Machine-learning estimates, not calculations

{"formula": "tetragonal NbP(001)/SnSe(010) [Cmcm]", "xc": "ML-r2SCAN+rVV10", "remark": "this method failed a lab check: work of separation", "ideal work of separation (W_sep) [J/m2]": 2.51}